Machine-learning estimates, not calculations

Within ML-predicted r2SCAN+rVV10, Fm-3m PtIn2(110) on P63/mmc Ho(10-11) is found to have a work of interfacial separation of 2.74 J m⁻². Within ML-predicted r2SCAN+rVV10, the Zr₂Ni(101) [I4/mcm]/BaCu₂Se₂(001) [Pnma] interface (remark: this method failed a lab check: work of separation) is found to have a work of interfacial separation of 3.03 J m⁻². Within ML-predicted r2SCAN+rVV10, the Co₂Si(101) [Pnma]/V₆Si₅(011) [Ibam] interface is found to have a work of interfacial separation of 4.48 J m⁻². Within ML-predicted r2SCAN+rVV10, I4/mcm W5Si3(101) on P21/c MoO2(100) is found to have a work of interfacial separation of 2.45 J m⁻².